Surrogate-model predictions

Pnma GeS(001) on P-3m1 Hf2N2S(01-11); ML-predicted r²SCAN+rVV10; work of interfacial separation 0.5 J/m2